Estimates, from a fitted model

Columns: ML-estimated fundamental gap [eV]; ML-estimated incompressibility [GPa]; ML-estimated thermal conductivity [W/(m K)]; ML-estimated mean atomic volume [Å³]
ZnTa2O5.85N0.09S0.01 3.97, 200, 3.13, 11.4
Cs₃Bi₁.₄₂Sb₀.₅₈Br₉ 2.44, 13.4, 0.236, 38
K₀.₉₅Cs₀.₀₅BiS₂ 1.35, 39.8, 0.89, 28
Lu₃Nb₀.₉V₀.₁O₇ 3.56, 146, 1.09, 12.7
Sb₁.₉Al₀.₁Se₃ 1.10, 30.9, 0.78, 27
Ag₀.₅Na₀.₅Br (P6₃mc) 3.55, 25.5, 0.57, 26
Y₂Te₃ (yttrium(III) telluride) 1.15, 39.1, 1.69, 34
Hg2IN 1.84, 40.9, 0.96, 26
CaB₅.₈Fe₀.₂ 1.06, 170, 19.8, 10.1
Ba3Ti1.6V0.4O7 2.66, 88, 1.49, 16.0
C₄Ca₀.₇Cd₀.₃H₆O₂S₄ (C2/c) 3.23, 12.7, 1.58, 14.0
Li₅.₇La₀.₃SO₆ 6.79, 61, 2.14, 10.3
Br₆Gd₀.₀₁Pr₀.₉₉Rb₃ 4.87, 13.4, 0.61, 40
ClHgI 3.11, 13.3, 0.433, 34
Mn2ReP2O9 2.70, 93, 2.63, 12.2
Ca₂HoAsO₆ 4.61, 144, 2.90, 12.7
LaSeBr₀.₁H₀.₉ 2.24, 64, 1.83, 21
CeGdO₃ (Pnma) 2.90, 136, 2.40, 15.1
La₃CoInSe₇ 1.24, 51, 0.89, 26
Ag₃SI₀.₅₆Br₀.₄₄ 1.01, 44.2, 0.238, 23
SrH₄Br₃N 5.29, 20.6, 0.83, 18.0
S₀.₉Se₀.₁ 2.42, 10.0, 1.69, 26
Co₂P₃I 0.61, 115, 6.8, 16.1
C₀.₆Ti₁.₄H₃O₃ (P-1) 2.84, 48.1, 2.55, 9.6